Estimates for ideal, clean interfaces

When TiGe2 (111) (Fddd) on top of AgAlTe2 (101) (I-42d) is calculated with surrogate r2SCAN+rVV10 (remark: this method failed a lab check: work of separation), the work per unit area to separate the interface into two free surfaces is 0.76 J/m2. When P4/mmm MnIr(112) on Cmcm YSi(010) is calculated with surrogate r2SCAN+rVV10, the work per unit area to separate the interface into two free surfaces is 3.37 J/m2. When MoGe2 (100) (Pnma) on top of TaC (100) (Fm-3m) is calculated with surrogate r2SCAN+rVV10, the work per unit area to separate the interface into two free surfaces is 1.72 J/m2. We ran surrogate r2SCAN+rVV10 on CsICl2 (10-11) (R-3m) on top of GaSe (0001) (P6_3/mmc) and found that its work per unit area to separate the interface into two free surfaces is 0.21 J/m2.